Machine-learning estimates, not calculations

## zircon-type hafnium silicate (I4_1/amd, #141), interstitial vanadium diffusion, q=+3
estimated HSE06 results
migration barrier: 0.72 eV

## wurtzite aluminum nitride (P6_3mc, #186), Ni(i) diffusion, q=+1
ML-estimated HSE06 results
migration barrier: 1.03 eV

## GaAs (F-43m), Si migration by the interstitial mechanism, zinc-blende, charge -2
estimated HSE06 results
migration barrier: 0.9 eV

## zinc-blende gallium antimonide (F-43m, #216), Si(i) diffusion, q=0
ML-predicted HSE06 results
migration barrier: 0.63 eV